Compound; Symmetry; Theory; Result
monoclinic NaCa3YMg3SeS7; Pm, No. 6; ML-r2SCAN; ε_elec from r2SCAN 4.70
Sc2(CN2)3; P63/mcm; ML-r2SCAN; ε_elec from r2SCAN 4.23
monoclinic Mg2Si2BiAu3O12; Pc, No. 7; ML-r2SCAN; ε_elec from r2SCAN 4.59
monoclinic Cu2CdO2I2; C2/m, No. 12; ML-HSEsol; ε_inf 5.52
Ba2MgP2; Cmc21; ML-HSE06; ε_inf 7.25
orthorhombic Na5MnCl8; Cmmm, No. 65; ML-HSE06, on the structure from r²SCAN+U; ε_inf 2.59
trigonal ThPa3V5Si3O28; P-3m1, No. 164; ML-HSE06, on the structure from r²SCAN+U; ε∞ (HSE06) 3.33
triclinic C10H10N6; P-1, No. 2; ML-HSE06; ε_inf 2.87
tetragonal BeZn3Te4; I-42m, No. 121; ML-HSEsol; ε_inf 7.27
monoclinic tristrontium tellurate (Sr3TeO6); P2_1/c, No. 14; ML-HSE06; ε_inf 3.28
tetragonal NiCoTeO6; P4_2nm, No. 102; ML-HSE06; ε_inf 9.3
orthorhombic BaRa2Mn6P3N3; P2_12_12, No. 18; ML-r2SCAN; ε_inf 11.1
monoclinic Ca2TaWO6; P2_1/m, No. 11; ML-r²SCAN+U and HSE06; ε_inf 5.50
monoclinic Zn5Ga5Sn2N11; Pc, No. 7; ML-HSE06; ε_inf 5.67
monoclinic Na3Ce4Th2Ag9O18; C2/m, No. 12; ML-HSE06; ε_inf 4.33
monoclinic Bi2NiO4; P2_1/c, No. 14; ML-HSE06, on the structure from r²SCAN+U; ε_inf 5.38